Machine-learning estimates (not simulated directly)

We ran ML-r²SCAN on orthorhombic Mo2WTi3B4 (Amm2) and found that its maximum plasma frequency is 4.91 eV.

When orthorhombic Sc5Ge6 (Cmmm) is calculated with ML-r²SCAN, the Im ε_inter at ħω = 0.75 eV is 36.0.